According to ML-r2SCAN+rVV10 shifted to the HSE06 gap, C14H17BF2N4 [No. 2] has a refractive index in the long-wavelength limit of 1.8.
According to ML-r2SCAN with HSE06 band edges, the Sc5Pb3–CdTe(110) interface (remark: this method failed a lab check) has a hole injection barrier of 1.4 eV.
According to ML-r2SCAN+U shifted to the HSE06 gap, HoTi2MoO6 [No. 1] has a 589 nm birefringence of 0.3.
At the ML-DFT (r2SCAN) level, La4TiAg2 [No. 12] shows a mean atomic volume of 29 Å³/atom.